Estimated by a model fitted to DFT

hexagonal LiPd(10-10) deposited on cubic SrF2(111) by surrogate r2SCAN+rVV10 (remark: this method failed a lab check: work of separation) → work of separation W_sep 0.64 J m⁻²